| Compound | Space group | System | Theory | Remark | Formation energy with Fermi level in mid gap [eV] |
|---|---|---|---|---|---|
| CdS | F-43m, #216 | point defect S_Cd, in the growth that favours it most | ML-r2SCAN with HSE06 band edges | further charges may be stable | 2.2 |